Calculated results with some random noise added

| formula | symmetry | case | method | remark | result |
|---|---|---|---|---|---|
| HfO2 | Pca21 | Ta on Hf's site next to Zr on Hf's site | approximate HSE06 | some electrons of Ta_Hf–Zr_Hf(-5) may be the host's own; Ta_Hf–Zr_Hf(-5) may not be converged; some electrons of Ta_Hf(-4) may be the host's own | complex binding energy (isolated defects minus complex) for Ta_{Hf}′′′′ + Zr_{Hf}′ -> (Ta_{Hf}–Zr_{Hf})′′′′′ 0.25 eV |
| 4H-SiC | - | substitutional Ti impurity at the Si site paired with a substitutional O impurity at the C site | approximate HSE06 | - | E(-/0) - E_VBM 2.54 eV |